Predictions of a model fitted to DFT for materials that may not exist (not first-principles results)

With ML-r²SCAN, we obtain for ErSb on Si(111) an energy per unit interface area of 0.7 J/m2.
With ML-r²SCAN, we obtain for a neutral Au-site vacancy (VAu) in tetragonal AuFeF (P4/nmm, no. 129) (Au-rich) a formation enthalpy of 0.4 eV.
Calculations on monoclinic K2AsS3 (P21/c, no. 14) with ML-HSE06 yield an estimated energy gap of 3.2 eV.
Calculations on bilayer Cd3Si2O5(OH)4 (space group 185) with ML-r²SCAN+rVV10 (remark: this method failed a lab check) yield a work of adhesion (Wad) of 0.41 J/m2.
Calculations on a neutral B-site vacancy (v_B) in monoclinic V5B6 (Cm, no. 8) (B-rich) with ML-r²SCAN yield a formation enthalpy of 1.9 eV.
Calculations on monoclinic Ca3AlZn2Ni (Pm, no. 6) with ML-r²SCAN yield a G of 20 GPa.
With ML-HSE06, we obtain for orthorhombic Ba2Y2S5(100) surface (Pbam, no. 55) (from the bulk band edges) an ionization energy of 5.3 eV.
With ML-r²SCAN, we obtain for monoclinic Ca4SnBi4(101) surface (Pc, no. 7) a surface energy of 0.5 J/m2.
With ML-r²SCAN on a learned potential's paths, we obtain for Se migration by the interstitial mechanism in K2TiInSe4 (Pnnm) (path: the easiest) an E_mig of 0.5 eV.
Calculations on monoclinic Ag4BaSi2Te7 (Cc, no. 9) with ML-r²SCAN (remark: without LO-TO splitting) yield a highest phonon wavenumber at q = 0 (without LO–TO splitting) of 379 cm-1.
With ML-r²SCAN with HSE06 band edges, we obtain for ErPt2 on β-Ga2O3(100) (remark: this method failed a lab check; 4f levels left out) a barrier height ΦBn of 0.2 eV.
With ML-HSE06, we obtain for triclinic Al2In4OsO10(11-3) surface (P-1, no. 2) (from the bulk band edges) an ionization energy of 5.2 eV.
With ML-HSE06, we obtain for monoclinic Li6Mg3Al2Cd3P8(001) surface (Pm, no. 6) (from the bulk band edges) an ionization energy of 4.0 eV.
Calculations on orthorhombic LaNi4Zn (Cmmm, no. 65) with ML-r²SCAN yield an intraband plasma frequency of 3.7 eV.
With ML-r²SCAN+rVV10, we obtain for amorphous Al49Y37Sn14 oxide (remark: a learned potential made the glass) an E_form of -3.2 eV per atom.
With ML-r²SCAN+rVV10, we obtain for Ba2Sc2S5 (C2/m) (at 300 K) a lattice thermal conductivity κl in the absence of isotopic disorder of 2.2 W m⁻¹ K⁻¹.